Estimated by a model fitted to DFT

NiSi(001)/ErSb(100) stack
functional: ML-r²SCAN+rVV10
work of separation: 1.6 J/m²

Pt(111) on Y-ended YB2(11−21) (aluminium diboride structure)
functional: ML-r²SCAN+rVV10
remark: this method has passed no lab check, and failed one on pairs that react
work of separation: 4.3 J/m²

PtSn₂(111)/LaBr₃(101̄0) stack
functional: ML-r²SCAN+rVV10
remark: this method failed a lab check: work of separation
work of separation: 0.4 J/m²

Cmcm NbB(010) on Pm-3m ScAl3(110)
functional: ML-r²SCAN+rVV10
work of separation: 3.6 J/m²

CoGe₂(110)/CuInSe₂(110) stack
functional: ML-r²SCAN+rVV10
remark: this method failed a lab check: work of separation
work of separation: 1.4 J/m²

Pt₅Se₄(001)/Au₂O₃(110) stack
functional: ML-r²SCAN+rVV10
remark: this method failed a lab check: work of separation
work of separation: 1.4 J/m²

Cmc21 WP2(010) on Fm-3m SrO(100)
functional: ML-r²SCAN+rVV10
remark: this method failed a lab check: work of separation
work of separation: 0.6 J/m²

Na(110) on cubic perovskite-type KTaO₃(110)
functional: ML-r²SCAN+rVV10
remark: this method failed a lab check: a work of adhesion's change between two substrates
work of separation: 0.8 J/m²

Ag(110)/ZrGe(001) stack
functional: ML-r²SCAN+rVV10
work of separation: 1.9 J/m²

ZrSi₂(010)/PbS(100) stack
functional: ML-r²SCAN+rVV10
remark: this method failed a lab check: work of separation
work of separation: 1.8 J/m²

Fm-3m Pt(110) on P63/mmc Ti3Al(0001)
functional: ML-r²SCAN+rVV10
work of separation: 5.8 J/m²

YB₁₂(111)/LiO(0001) stack
functional: ML-r²SCAN+rVV10
remark: this method failed a lab check: work of separation
work of separation: 1.1 J/m²